| crystal | space group | system | functional | ionization potential [eV] |
|---|---|---|---|---|
| Ca2TiO4 | I4/mmm | (110) surface, from the bulk band edges | ML-r²SCAN | 6.12 |
| SnS | Cmce | (111) surface, from the bulk band edges | ML-r2SCAN+rVV10 | 4.80 |
| Zn7TeS9 | Pa-3 | (110) surface, from the bulk band edges | ML-r²SCAN | 5.83 |
| MgGa₃GeN₅(111) surface | C222₁ | from the bulk band edges | ML-HSE06 | 6.22 |
| Rb₄Ga₂S₆·6H₂O(010) surface | P2₁/c | from the bulk band edges | ML-HSE06 | 5.64 |
| Ba₃AsN(101̄1) surface | P6₃/mmc | from the bulk band edges | ML-r2SCAN+rVV10 | 2.24 |
| Ca₄GeO₅(130) surface | I4 | from the bulk band edges | ML-r2SCAN+rVV10 | 3.89 |
| Sr₂PF(100) surface | Fd3̄m | from the bulk band edges | ML-HSE06 | 3.39 |
| BaInCuAg₂Bi₂S₇(112̄) surface | C2/c | from the bulk band edges | ML-r²SCAN | 4.64 |
| Cs₂SeS₂(100) surface | Cmc2₁ | from the bulk band edges | ML-HSE06 | 4.68 |
| Sr₂TiTe₂S₂(011) surface | P1̄ | from the bulk band edges | ML-HSE06 | 5.20 |
| C₆H₇ClN₄O₂(110) surface | C2/c | from the bulk band edges | ML-HSE06 | 6.52 |
| La₃CuAl₂O₉(0001) surface | P3̄c1 | from the bulk band edges | ML-r²SCAN | 5.82 |
| CuPbF6 | P-1 | (10-1) surface, from the bulk band edges | ML-r²SCAN | 8.38 |
| Al₆IrO₁₂(101̄1) surface | R3̄ | from the bulk band edges | ML-HSE06 | 8.19 |
| ClOF3 | P212121 | (011) surface, from the bulk band edges | ML-r2SCAN+rVV10 | 9.00 |
| Ga₂CrMoSe₆(100) surface | C2/c | from the bulk band edges | ML-HSE06 | 5.79 |
| Pb₂Ti₃O₈(100) surface | C2/m | from the bulk band edges | ML-HSE06 | 4.96 |
| lead chloride phosphate(112̄0) surface | P6₃/m | from the bulk band edges | ML-HSE06 | 6.65 |
| Li₂CdGeO₄(210) surface | Pna2₁ | from the bulk band edges | ML-HSE06 | 7.58 |
| CaC2 | P2 | (021) surface, from the bulk band edges | ML-HSE06 | 3.65 |
| potassamide(101) surface | Fddd | from the bulk band edges | ML-r²SCAN | 3.55 |
| indium monoantimonide(213̄0) surface | P6₃mc | from the bulk band edges | ML-r2SCAN+rVV10 | 4.64 |
| C₇H₇Br(111) surface | P2₁ | from the bulk band edges | ML-HSE06 | 6.32 |
| Ba3Lu2O6 | Cmce | (010) surface, from the bulk band edges | ML-r²SCAN | 3.86 |
| lithium tetraiodoindate(100) surface | P2₁/c | from the bulk band edges | ML-r2SCAN+rVV10 | 6.68 |
| BaPO3 | C2/m | (20-1) surface, from the bulk band edges | ML-r²SCAN | 5.21 |
| CuCrCOCl₄(001) surface | P1̄ | from the bulk band edges | ML-HSE06 | 7.54 |
| Ac₈Pd₉Se₁₂(213) surface | I4̄2d | from the bulk band edges | ML-HSE06 | 4.52 |
| silver hexafluorotitanate(011̄2) surface | R3̄ | from the bulk band edges | ML-r2SCAN+rVV10 | 7.42 |
| NaAgF₄(010) surface | P2₁/c | from the bulk band edges | ML-r2SCAN+U | 9.10 |
| CaY₃In₂₁B₂O₄₀(001) surface | P1̄ | from the bulk band edges | ML-r²SCAN | 6.40 |